Surrogate-model predictions for materials that may not exist:

formula, space group, functional, remark, result
Ga₃TiSi₂(114), Imm2, ML-DFT-r2SCAN, -, WF 4.3 eV
amorphous Ni₀.₇₃Al₀.₂₇, -, ML-DFT-r2SCAN, a learned potential made the glass, ρ 7.4 g cm⁻³
Na₄GeNb₂TeO₁₂, C2/m, ML-DFT-r2SCAN, -, CBM effective mass 0.9 m_e
Sr₅Zr₅Si₆Ir₄O₃₅, C2, ML-DFT-r2SCAN, -, total (electronic + ionic) dielectric constant 17
Se₄H₄O₂Br₂, P2₁/c, ML-r2SCAN+rVV10, -, CBM effective mass 1.0 m_e
PdTi₃B₄(101), Pm, an ML model of the study of adsorption in HSE06 (starting from r2SCAN's structures), -, E_ads(H) from HSE06 -1.1 eV
Gd2Al2Mo3NO9, P1, ML-DFT-HSE06, -, high-frequency dielectric constant 5.2
P42/mnm MgSb2O6(100) on R-3m Sr2NI(0001), -, ML-r2SCAN+rVV10, this method failed a lab check, work of separation (WoS) 0.6 J/m2